Surrogate-model predictions

When the orthorhombic PbZrO3(100)/tetragonal SnF4(001) interface is calculated with surrogate r2SCAN+rVV10, the work per unit area to separate the interface into two free surfaces is 0.56 J/m^2.
When the trigonal IrGe4(0001)/fcc Cu(110) interface is calculated with surrogate r2SCAN+rVV10, the work per unit area to separate the interface into two free surfaces is 2.61 J/m^2.
When the cubic LaMg2(111)/fcc Rh(100) interface is calculated with surrogate r2SCAN+rVV10, the work per unit area to separate the interface into two free surfaces is 4.23 J/m^2.
We ran surrogate r2SCAN+rVV10 on the monoclinic Pd5B2(201)/orthorhombic TcP3(100) interface (remark: this method failed a lab check: work of separation) and found that its work per unit area to separate the interface into two free surfaces is 2.39 J/m^2.
When the tetragonal Ta2Ni(110)/tetragonal Nb3B2(110) interface is calculated with surrogate r2SCAN+rVV10, the work per unit area to separate the interface into two free surfaces is 5.47 J/m^2.
When Al3Sc(111) on ScPO4(100) (zircon structure) is calculated with surrogate r2SCAN+rVV10 (remark: this method failed a lab check: a work of adhesion's change between two substrates), the reversible work per unit area to separate the interface into two free surfaces is 0.67 J/m^2.
When the cubic PdCu3(100)/FeB-type ZrGe(010) interface is calculated with surrogate r2SCAN+rVV10, the work per unit area to separate the interface into two free surfaces is 3.14 J/m^2.
When the orthorhombic BaPd(111)/tetragonal Ni2B(101) interface is calculated with surrogate r2SCAN+rVV10, the work per unit area to separate the interface into two free surfaces is 2.34 J/m^2.
When the cubic LaPt2(110)/cubic AlP(110) interface is calculated with surrogate r2SCAN+rVV10 (remark: this method failed a lab check: work of separation), the work per unit area to separate the interface into two free surfaces is 2.04 J/m^2.
We ran surrogate r2SCAN+rVV10 on the hexagonal WC(10-10)/CsCl-type NdHg(110) interface and found that its work per unit area to separate the interface into two free surfaces is 2.84 J/m^2.
When the B2 TbMg(110)/L12 NbRh3(100) interface is calculated with surrogate r2SCAN+rVV10, the work per unit area to separate the interface into two free surfaces is 4.1 J/m^2.
We ran surrogate r2SCAN+rVV10 on the tetragonal TaMoN(001)/hexagonal Ti2GaC(0001) interface and found that its work per unit area to separate the interface into two free surfaces is 3.33 J/m^2.